Compound; Functional; Interface dipole [eV]
cubic PbS(110)/orthorhombic ZnGeN2(010); ML-r2SCAN+rVV10; -0.89
cubic BaF2(111)/tetragonal SrTiN2(001); ML-r2SCAN+rVV10; -0.02
cubic CoGa(110)/cubic MgSe2(110); ML-r2SCAN+rVV10; 0.32
cubic CaSe(100)/trigonal CaZn2P2(0001); ML-r2SCAN+rVV10; -0.95
P-3m1 Ge2Sb2Te5(0001) on Pm-3m BaSnO3(110), fit 2; ML-r2SCAN+rVV10; -0.27
R-3m NaYS2(10-14) on Fm-3m CaSe(100); ML-r2SCAN+rVV10; 0.01
face-centered cubic Ag(100)/tetragonal MgAs4(100); ML-r2SCAN+rVV10; 0.00
rhombohedral KSmS2(0001)/hexagonal Li3P(10-10); ML-r2SCAN+rVV10; -1.89
cubic BP(110)/cubic AlSb(110); ML-r2SCAN+rVV10; 0.96
trigonal Sb2Te(0001)/pyrochlore La2Zr2O7(110); ML-r2SCAN+rVV10; 0.17
tetragonal NbP(001)/orthorhombic LaGaO3(110); ML-r2SCAN+rVV10; 0.65
rutile IrO2(100)/cubic BaSnO3(110); ML-r2SCAN+rVV10; 1.24
chalcopyrite CuAlTe2(110)/eulytite-type Bi4Ge3O12(110); ML-r2SCAN+rVV10; 0.44
fcc Pt(110)/monoclinic HgCdO2(100); ML-r2SCAN+rVV10; 0.48
P21/c MoO2(10-1) on Cmc21 Ca3Ti2O7(110), fit 3; ML-r2SCAN+rVV10; 1.41
orthorhombic AlTaO4(010)/trigonal BaZnO2(01-12); ML-r2SCAN+rVV10; 1.13
trigonal TiSe2(0001)/orthorhombic LaOS(111); ML-r2SCAN+rVV10; 2.13
tetragonal AlInP2(100) [zincblende (110)]/tetragonal SnO2(100); ML-r2SCAN+rVV10; -0.76
cubic SnTe(100)/tetragonal K2HgO2(001); ML-r2SCAN+rVV10; 0.98
C2/m Pt3Si(10-1) on P-4m2 AlGaAs2(100) [zincblende (110)]; ML-r2SCAN+rVV10; 0.75
orthorhombic Hf3AlN(001)/cubic InAs(110); ML-r2SCAN+rVV10; -0.51
rhombohedral Sb(0001)/cubic Y2O3(110); ML-r2SCAN+rVV10; 1.20
tetragonal InGaSb2(100) [zincblende (110)]/rhombohedral RbNdO2(10-14); ML-r2SCAN+rVV10; 1.90
M-LiTa3O8(110)/cubic NaBr(110), fit 2; ML-r2SCAN+rVV10; 1.28